# Estimates from a network trained on simulations for known or invented materials

formula, space group, theory, remark, result
Fe4MnMo, "F-43m, No. 216", ML-PBEsol, -, ρ(300 K) 41.9 μΩ cm
Ru8Ba7O24, "Pm-3m, No. 221", ML-r²SCAN, -, predicted energy band gap 0.00 eV
IrPdBa3O6, "C2/c, No. 15", ML-r²SCAN, -, compression modulus 101 GPa
film of Al3Mo on a-Al2O3, -, ML-r²SCAN, a learned potential made the glass, unrelaxed W_ad 1.39 J/m2
Al0.125In0.875As/InP heterostructure (substrate: In0.75Al0.25As(001)), -, ML-HSE06 + spin-orbit coupling, this method failed a lab check, valence band offset ΔE_v (positive if lower in the second layer) 0.33 eV
melt-quenched amorphous Si0.59La0.38Y0.03O1.15N0.43, -, ML-HSE06, a learned potential made the glass, predicted E_g (with band tails) 4.40 eV
GaP0.9375As0.0625/In0.375Al0.625As0.5625P0.4375 heterostructure (substrate: InP(001)), -, ML-HSE06 + spin-orbit coupling, this method failed a lab check, conduction band offset ΔE_c (positive if lower in the first layer) 0.38 eV
In2Os, "P6_222, No. 180", ML-r²SCAN, -, compression modulus 140 GPa